Rough figures, taken from calculations and perturbed at random.

As for an yttrium-for-aluminum substitution adjacent to a carbon-for-nitrogen substitution in AlN, the binding energy (positive if they attract) (between neutral defects) with approximate DFT-HSE06 comes out at about 0.80 eV.
Using approximate DFT-HSE06, we find that the binding energy (positive if they attract) (between neutral defects) for Ga on Zn's site next to Mg on Zn's site in InGaZnO4 (P2/m, an ordered alloy) is about 0.40 eV.
The value we adopt for the approximate DFT-HSE06 binding energy (positive if they attract) (between neutral defects) of P on Si's site next to interstitial C in diamond cubic Si (Fd-3m) is about 1.1 eV.
The approximate DFT-HSE06 binding energy (positive if they attract) (between neutral defects) for a vacant indium site adjacent to a hafnium-for-indium substitution in ZnGaInO4 (P2/m, an ordered alloy) (remark: Hf_In–v_In can rearrange into a lower defect; the host may rearrange around v_In(0)) is about 1.77 eV.
Checked the approximate DFT-HSE06 binding energy (positive if they attract) (between neutral defects) for Hf on Al's site next to Y on Al's site in α-Al2O3 (R-3c) and got 0.6 eV.
Approximate DFT-HSE06 | C on P's site next to a vacancy of P in zinc-blende InP (F-43m) | binding energy (positive if they attract) (between neutral defects) | about 1.96 eV
The value we adopt for the approximate DFT-HSE06 binding energy (positive if they attract) (between neutral defects) of C on O's site next to Si on Hf's site in HfZrO4 (Pc, an ordered alloy) is 2.1 eV.
System: a sulfur-for-oxygen substitution adjacent to a beryllium-for-gallium substitution in beta-Ga2O3 (C2/m); functional: approximate DFT-HSE06; binding energy (positive if they attract) (between neutral defects): 1.73 eV.
[approximate DFT-HSE06] The binding energy (positive if they attract) (between neutral defects) for an aluminum-for-scandium substitution adjacent to an aluminum-for-scandium substitution in cubic Sc2O3 (Ia-3) is about -0.75 eV.
The entry for Be on B's site next to Si on As's site in cubic BAs (F-43m) records the approximate DFT-HSE06 binding energy (positive if they attract) (between neutral defects) as about -0.16 eV.
